Machine-learning estimates, not calculations

wurtzite GaN [P63mc], W on Ga's site next to interstitial F
functional: ML-predicted HSE06
complex binding energy for (W_Ga–F_i)^+ from W_Ga^2+ + F_i^- (> 0 is attractive): 1.34 eV

monoclinic HfO2, (v_O + Cu_i) complex
functional: surrogate HSE06
complex binding energy for Fermi energy at the conduction band edge (> 0 is attractive): 1.47 eV

theta-Al2O3, (H_i + Ni_i) complex
functional: ML-HSE06
complex binding energy for Fermi energy at the conduction band edge (> 0 is attractive): 0.4 eV

wurtzite ZnO, (Ga_Zn + Cr_i) complex
functional: ML-estimated HSE06
complex binding energy for (Ga_Zn–Cr_i)^+ from Ga_Zn^+ + Cr_i^0 (> 0 is attractive): 0.05 eV

4H-SiC, (F_C + S_C) complex
functional: ML-predicted HSE06
complex binding energy for (F_C–S_C)^- from F_C^- + S_C^0 (> 0 is attractive): 1.66 eV

monoclinic Ga2O3, (v_O + Ni_i) complex
functional: ML-predicted HSE06
complex binding energy for (v_O–Ni_i)^+ from v_O^0 + Ni_i^+ (> 0 is attractive): 0.61 eV

beta-Si3N4 [P6_3/m], (Se_N + v_Si) complex
functional: ML-HSE06
complex binding energy for neutral defects (> 0 is attractive): 7.74 eV

wurtzite AlN [P6_3mc], (Cl_N + Ga_Al) complex
functional: ML-predicted HSE06
complex binding energy for (Cl_N–Ga_Al)^2+ from Cl_N^2+ + Ga_Al^0 (> 0 is attractive): 0.13 eV

diamond cubic Si, (Cl_i + Na_i) complex
functional: ML-estimated HSE06
complex binding energy for (Cl_i–Na_i)^0 from Cl_i^0 + Na_i^+ + e⁻ (> 0 is attractive): 0.6 eV

HfZrO4 (hafnium zirconium oxide) [Pc], (Fe_Hf + Ga_Hf) complex, an ordered alloy
functional: surrogate HSE06
complex binding energy for Fermi energy at mid-gap (> 0 is attractive): -0.05 eV

c-BN, (Ba_B + Si_B) complex
functional: ML-HSE06
complex binding energy for (Ba_B–Si_B)^0 from Ba_B^- + Si_B^+ (> 0 is attractive): 0.75 eV

InGaZnO4 (indium gallium zinc oxide) [P2/m], (As_Ga + Li_Ga) complex, an ordered alloy
functional: surrogate HSE06
complex binding energy for (As_Ga–Li_Ga)^0 from As_Ga^2+ + Li_Ga^2- (> 0 is attractive): 1.72 eV